Machine-learning estimates, not calculations

compound, case, theory, result
gallium mononitride, Fe_{Ga}–Re_{Ga} complex, estimated HSE, binding energy of the complex for (Fe_{Ga}–Re_{Ga})^•• from Fe_{Ga}^× + Re_{Ga}^•• (positive if bound) 0.09 eV
beta-gallium sesquioxide, Ga_{i}–O_{i} complex, estimated HSE, binding energy of the complex for (Ga_{i}–O_{i})^• from Ga_{i}^••• + O_{i}′′ (positive if bound) 3.6 eV